At the ML-r2SCAN+rVV10 level, monoclinic Al2In2Sn6GeTe10 in P2_1/m, monoclinic (remark: without LO-TO splitting) shows a maximum zone-center phonon frequency (no LO-TO splitting) of 293 1/cm.
At the ML-DFT-r2SCAN level, Na4Hg3Sn2Se9 in P1 shows a high-frequency dielectric constant ε∞ (r2SCAN) of 6.02.
At the ML-DFT-r2SCAN level, Zr solute in Ag at 900 K shows a grain boundary segregation free energy of -0.12 eV.
According to ML-DFT-r2SCAN, rhombohedral BaMg14Zn5Sn4 in R-3m, rhombohedral has an intraband plasma frequency of 3.63 eV.